According to ML-r²SCAN, Nb2Pt2AgBi (I-42d) has an energy separation to the next conduction band of 0.0 eV.

At the ML-r²SCAN level, ScNiAg3 (Cmmm) shows a lowest plasmon frequency of 9 eV.

At the ML-r²SCAN shifted to the HSE06 gap level, AgGaSe2 (I-4) shows a direct absorption edge (α = 10 μm⁻¹) of 2.8 eV.

At the ML-r²SCAN level, Nb4Ga6Co9Ge3 (P4/mcc) shows a total magnetic moment per atom of 0.00 μB per atom.

At the ML-r²SCAN level, Ga2Si3Ge3Pd8 (F-43m) shows an imaginary part of the interband dielectric function at 3 eV of 12.

According to ML-r²SCAN shifted to the HSE06 gap, Mg6Cd6As6S2O (P63/mmc) has a birefringence at a wavelength of 589 nm of 0.23.

At the ML-HSE06 level, Li15MgRe3O19 (C2/m) shows a birefringence magnitude of 0.07.

At the ML-r²SCAN level, ZrNbCP (P63mc) shows a universal anisotropy index A^U of 0.21.